Within ML-r²SCAN, orthorhombic LiNaN₂O₆ (Immm, no. 71) is found to have an effective mass of electrons of 3 mₑ.
ZnMn3O10 (P-1) was studied in ML-r2SCAN+U, where its effective mass of electrons equals 15 mₑ.
BH26C23BrN8O8 (P-1) was studied in ML-r2SCAN+rVV10, where its effective mass of electrons equals 11 mₑ.
orthorhombic TiZn₃O₅ (Pmn2₁, no. 31) was studied in ML-r²SCAN, where its effective mass of electrons equals 0.5 mₑ.
orthorhombic NbTaMgO₆ (P2₁2₁2, no. 18) was studied in ML-r²SCAN, where its effective mass of electrons equals 5 mₑ.
tetragonal Ba₂PoO₄ (I4/mmm, no. 139) was studied in ML-r²SCAN, where its effective mass of electrons equals 0.27 mₑ.
tetragonal AlGeAsO₆ (P4₂nm, no. 102) was studied in ML-r²SCAN, where its effective mass of electrons equals 0.3 mₑ.
Within ML-r2SCAN+U, monoclinic Co₂VO₇Mo (P2₁/m, no. 11) is found to have an effective mass of electrons of 7 mₑ.